Estimated by a model fitted to DFT

Compound  Space group  System  Method  Result
GaN  -  Cl–Al complex (Cl(i)–Al(Ga))  surrogate DFT-HSE06  binding energy (positive if they attract) (Al_Ga(0) + Cl_i(-1) → Al_Ga–Cl_i(-1)) 0.33 eV
monoclinic HfZrO4  Pc  Zr–Sr complex (Zr(O)–Sr(Hf)), ordered alloy  ML-estimated DFT-HSE06  binding energy (positive if they attract) (Fermi level at the conduction band's bottom) -0.09 eV
AlAs  -  Zn–Si complex (Zn(Al)–Si(Al))  estimated DFT-HSE06  binding energy (positive if they attract) (between neutral defects) 2.47 eV
hafnon (HfSiO4)  -  Ti–N complex (Ti(Hf)–N(O))  ML-DFT-HSE06  binding energy (positive if they attract) (N_O(+3) + Ti_Hf(0) → N_O–Ti_Hf(+3)) 1.17 eV
monoclinic HfO2  P21/c  Nb on Hf's site next to interstitial Cu  estimated DFT-HSE06  binding energy (positive if they attract) (between neutral defects) 1.23 eV
2H-WS2  P63/mmc  H–Se complex (H(i)–Se(S))  surrogate DFT-HSE06  binding energy (positive if they attract) (Se_S(0) + H_i(-1) → Se_S–H_i(-1)) 0.06 eV
hexagonal La2O3  P-3m1  Sr–Ba complex (Sr(La)–Ba(La))  estimated DFT-HSE06  binding energy (positive if they attract) (between neutral defects) 0.58 eV
3C-SiC  F-43m  Li–H complex (Li(i)–H(i))  ML-estimated DFT-HSE06  binding energy (positive if they attract) (H_i(-1) + Li_i(+1) → H_i–Li_i(0)) 0.98 eV
beta-Ga2O3  -  Sc–Mg complex (Sc(Ga)–Mg(Ga))  estimated DFT-HSE06  binding energy (positive if they attract) (Mg_Ga(0) + Sc_Ga(0) → Mg_Ga–Sc_Ga(0)) 0.06 eV
InP  -  Sn–Ga complex (Sn(In)–Ga(P))  ML-DFT-HSE06  binding energy (positive if they attract) (between neutral defects) 1.31 eV
AlN  -  Zr–As complex (Zr(Al)–As(N))  estimated DFT-HSE06  binding energy (positive if they attract) (As_N(0) + Zr_Al(-1) → As_N–Zr_Al(-1)) 0.69 eV
alpha-quartz SiO2  P3221  Sn–Be complex (Sn(Si)–Be(Si))  estimated DFT-HSE06  binding energy (positive if they attract) (Be_Si(+1) + Sn_Si(0) → Be_Si–Sn_Si(+1)) 0.65 eV
GaAs  -  Re–Re complex (Re(Ga)–Re(Ga))  ML-predicted DFT-HSE06  binding energy (positive if they attract) (Re_Ga(0) + Re_Ga(0) → Re_Ga–Re_Ga(0)) 0.42 eV
Si  -  Ni–Ag complex (Ni(i)–Ag(Si))  surrogate DFT-HSE06  binding energy (positive if they attract) (Ag_Si(0) + Ni_i(0) → Ag_Si–Ni_i(0)) 0.8 eV
alpha-Al2O3  -  K–As complex (K(i)–As(Al))  ML-predicted DFT-HSE06  binding energy (positive if they attract) (As_Al(0) + K_i(+1) → As_Al–K_i(+1)) 0.35 eV
sinoite (Si2N2O)  -  Sn–P complex (Sn(Si)–P(O))  ML-DFT-HSE06  binding energy (positive if they attract) (P_O(-1) + Sn_Si(-1) → P_O–Sn_Si(-2)) -0.13 eV
monoclinic InGaZnO4  P2/m  Fe–Al complex (Fe(Ga)–Al(In)), ordered alloy  ML-DFT-HSE06  binding energy (positive if they attract) (between neutral defects) 0.04 eV
rhombohedral perovskite LaAlO3  -  vacancy–Ta complex (V(O)–Ta(Al))  estimated DFT-HSE06  binding energy (positive if they attract) (Ta_Al(+2) + v_O(0) → Ta_Al–v_O(+2)) 0.56 eV
C-type Sc2O3  -  C–Mo complex (C(i)–Mo(Sc))  ML-DFT-HSE06  binding energy (positive if they attract) (Mo_Sc(+1) + C_i(+2) → Mo_Sc–C_i(+3)) 0.14 eV
monoclinic ZrO2  -  Co–La complex (Co(i)–La(Zr))  surrogate DFT-HSE06  binding energy (positive if they attract) (between neutral defects) 3.71 eV
wurtzite ZnO  P63mc  F on O's site next to Si on Zn's site  estimated DFT-HSE06  binding energy (positive if they attract) (between neutral defects) -1.35 eV
wurtzite BeO  P63mc  P on Be's site next to interstitial vanadium (V, which isn't a vacancy)  ML-predicted DFT-HSE06  binding energy (positive if they attract) (P_Be(+1) + vanadium_i(+2) → P_Be–vanadium_i(+3)) -0.88 eV
cubic CaF2  -  Li–O complex (Li(i)–O(F))  ML-DFT-HSE06  binding energy (positive if they attract) (between neutral defects) 6.02 eV
CuAu-I ordered InGaAs2  P-4m2  Ti–P complex (Ti(In)–P(Ga)), ordered alloy  ML-estimated DFT-HSE06  binding energy (positive if they attract) (P_Ga(0) + Ti_In(+1) → P_Ga–Ti_In(+1)) 0.17 eV